ML-LDA gives the (001) surface of SrCa2Be2ZnGe3 [Cmcm] a work function of 2.09 eV.
ML-r²SCAN predicts that the (101̄2) surface plane of Mg₂NiSi [P6₃/mmc] has a work function of 3.73 eV.
ML-r²SCAN gives the (101) surface plane of MoGeB₃ [Cmcm] a work function of 4.69 eV.
ML-r²SCAN gives the (101̄1) surface plane of CsRbAu [R3m] a work function of 1.85 eV.